ML-r2SCAN with HSE06's shift gives glassy Si-Al-Zr-O-N (cation ratio Si:Al:Zr = 64:24:12, N/(N+O) = 0.24) (remark: a learned potential made the glass; this method failed a lab check) a predicted optical gap E_opt from Tauc extrapolation of 4.40 eV. ML-r2SCAN with HSE06's shift predicts that glassy SiBTiOx (Si:B:Ti = 66:18:16) (remark: a learned potential made the glass; this method failed a lab check) has a predicted optical gap E_opt from Tauc extrapolation of 5.06 eV. ML-r2SCAN with HSE06's shift gives amorphous La46Ti34Hf20 oxide (remark: a learned potential made the glass; this method failed a lab check) a predicted optical gap E_opt from Tauc extrapolation of 4.61 eV. ML-r2SCAN with HSE06's shift gives glassy Si-Sr-O-N (cation ratio Si:Sr = 92:8, N/(N+O) = 0.71) (remark: a learned potential made the glass; this method failed a lab check) a predicted optical gap E_opt from Tauc extrapolation of 4.76 eV. ML-r2SCAN with HSE06's shift predicts that glassy aluminum scandium oxide (Sc/(Al+Sc) = 0.36) (remark: a learned potential made the glass; this method failed a lab check) has a predicted optical gap E_opt from Tauc extrapolation of 5.81 eV. ML-r2SCAN with HSE06's shift gives glassy NbTeTaZnOx (Nb:Te:Ta:Zn = 71:11:10:8) (remark: a learned potential made the glass; this method failed a lab check) a predicted optical gap E_opt from Tauc extrapolation of 4.06 eV. ML-r2SCAN with HSE06's shift gives amorphous Si67La17As16 oxide (remark: a learned potential made the glass; this method failed a lab check) a predicted optical gap E_opt from Tauc extrapolation of 6.14 eV. ML-r2SCAN with HSE06's shift predicts that amorphous Ge24In15S40Te21 (remark: a learned potential made the glass; this method failed a lab check) has a predicted optical gap E_opt from Tauc extrapolation of 1.01 eV.